A fitted model's guesses for materials that may not exist (not calculations):

| compound | theory | remark | WF_eff [eV] |
|---|---|---|---|
| AuRe on top of a-Al2O3 | ML-DFT (r2SCAN) | a learned potential made the glass; this method failed a lab check | 4.68 |